Values estimated by a neural network for materials that may not exist (not simulated directly).

Crystal, Space group, Case, Theory, Ionisation energy [eV]
SrLaMnFeO6, Cm, "(010) surface, from the bulk band edges", ML-r2SCAN+U, 6.01
AuMgO₃Y (101̄) surface, P2₁/c, from the bulk band edges, ML-r2SCAN meta-GGA, 4.90